ML estimates for real and hypothetical materials (not calculations)

IrO₂(110)–1L MoSe₂ interface by ML-r2SCAN+rVV10 → unrelaxed work of separation W_sep 0.51 J/m^2
Mo₃Ga in contact with GaN(0001) by ML-DFT (r2SCAN) → interfacial energy per unit area (γ_int) 2.00 J/m^2
monoclinic CaTi₂Te₅ (P2/c, no. 13), (001)-oriented surface by ML-r2SCAN+rVV10 → vacuum work function 4.63 eV
cubic LaZn(110) with a fcc Cu(111) overlayer by ML-r2SCAN+rVV10 (remark: this method failed a lab check) → work of separation 2.60 J/m^2
amorphous Ge–Si–Se–S (9 at.% Ge, 10 at.% Si, 66 at.% Se and 15 at.% S) by ML-r2SCAN+D3 (remark: a learned potential made the glass) → ΔE_form -0.16 eV/atom
amorphous Zr-Hf-La-O-N (cation ratio Zr:Hf:La = 55:40:5, N/(N+O) = 0.5) by ML-r2SCAN with HSE06's shift (remark: a learned potential made the glass; this method failed a lab check) → predicted optical gap E_opt from Tauc extrapolation 3.05 eV
two-layer NbFeTe₄ slab by ML-r2SCAN+rVV10 (remark: this method failed a lab check) → work of separation 0.365 J/m^2
trigonal Zn₁₅Hg₅Te₄Se₁₆ (P3m1, no. 156), (10-13)-oriented surface by ML-DFT (r2SCAN) → ionisation energy 5.53 eV
La8Rh5Au (I-4), (102) surface by ML-DFT (r2SCAN) → specific surface energy 0.86 J/m^2
Sm2Rh2In (P2/m) by ML-DFT (r2SCAN) → K_0 93 GPa
tetragonal Mg₂TeO (I-42d, no. 122), (102)-oriented surface by ML-r2SCAN+rVV10 → ionisation energy 5.33 eV
amorphous Ti70Ta30 oxide by ML-r2SCAN+rVV10 (remark: a learned potential made the glass) → per-atom formation energy -3.21 eV/atom
triclinic CaPb₂F₆ (P-1, no. 2), F interstitial (Fᵢ), at the defect's most favorable μ limit by ML-r2SCAN+rVV10 with HSE06 band edges (remark: further charges may be stable) → midgap formation energy -0.30 eV
tetragonal Ba₂SnO₄(001) with a cubic Pd₁₃Te₃(100) overlayer by ML-r2SCAN+rVV10 (remark: this method failed a lab check) → work of separation 1.03 J/m^2
orthorhombic Ga₂Si₂O₇ (Fdd2, no. 43) by ML-DFT (r2SCAN) → K_0 144 GPa
tetragonal Cs₉LaO₄ (I4/mcm, no. 140) by ML-r2SCAN+rVV10 → ΔH_f -1.36 eV/atom